Estimates, from a fitted model

# ML-estimated index of refraction; ML-estimated bulk modulus B [GPa]; ML-estimated bandgap [eV]; ML-estimated thermal conductivity k [W/(cm K)]; ML-estimated formation enthalpy per atom [eV/atom]
RbYMo2O8 is 1.87, 51, 3.79, 0.0261, -2.52
Fe4Ta1.7P0.3O9 (space group P-3c1) is 2.18, 160, 2.29, 0.0251, -2.19
Pb0.92Fe0.07I1.93Ti0.08Ta0.01O6 is 2.13, 38, 2.65, 0.0114, -0.70
SrCaSi2O6 is 1.67, 100, 7.29, 0.0285, -3.41
Ca3GeS4 is 2.49, 58, 2.75, 0.0233, -1.88
RbTaGeO5 is 1.85, 80, 4.18, 0.0190, -2.53
CaIF is 1.85, 24, 6.21, 0.0233, -3.03
Cs2TeGeBr6 is 2.17, 14, 1.69, 0.00325, -1.20
Ba0.2Mn0.8Te is 3.12, 29, 1.34, 0.0112, -0.82
Ba3La4N6O24 is 1.74, 52, 4.71, 0.0172, -1.86
LiGe2InO6 is 1.80, 100, 4.51, 0.063, -2.04
lithium chlorate is 1.56, 27, 8.09, 0.0171, -0.78
Ca4SnTe3O15 is 1.86, 120, 3.92, 0.0313, -2.21
iodine trifluoride is 1.69, 13, 3.13, 0.0114, -1.33
BiCo3(BO3)4 (space group R32) is 2.15, 150, 2.34, 0.0398, -1.97
Na3MnAsCO7 is 1.59, 60, 3.79, 0.0164, -1.94